# Learned estimates of DFT results for real and hypothetical materials

Ni₆Sb₄P₁₀Se₁₅S₁₅ (C2/c, monoclinic) by ML-r2SCAN+rVV10 => effective hole mass 4.4 m0